Crystal, Functional, Schottky barrier height for electrons [eV]
NiAl(110) on a bismite-type Bi2O3(010) substrate, ML-r2SCAN+rVV10 with HSE06 band edges, 1.05
Bi(0001) on ZnTiO3(10−14) (ilmenite structure), ML-r2SCAN+rVV10 with HSE06 band edges, 1.12